Estimated by a model fitted to DFT

SiC [F-43m], Ca_C with a neighbouring V_C in the -4 charge state, 3C / ML-estimated r2SCAN / migration enthalpy 4.62 eV
monoclinic HfO2 [P21/c], Sn at a site normally held by Hf paired with the C_i defect at nearest-neighbour distance / ML-predicted HSE06 (remark: shallow levels aren't counted) / -2/-4 level below the conduction band minimum 0.79 eV
α-Al2O3, complex of Ca substituting for Al and Li replacing an Al atom / ML-estimated HSE06 (remark: shallow levels aren't counted) / charge transition level (0/-1) below the conduction band minimum 6.7 eV